At the ML-DFT-PBEsol level, HfNbC2 (space group R-3m, rhombohedral) shows a shear modulus of 211 GPa.

According to ML-DFT-r2SCAN, the (112) surface of Hf3Ta9NiPt3 (space group I4/mmm) has a work function of 3.91 eV.

At the ML-HSE06+SOC level, In0.125Al0.875As0.4375P0.5625/AlAs0.6875P0.3125 on GaAs(110) (remark: this method failed a lab check) shows an electron barrier from the first layer into the second of -0.01 eV.

At the ML-DFT-r2SCAN level, Mg5ZnO6 (space group C2/m, monoclinic) shows a bulk modulus of 173 GPa.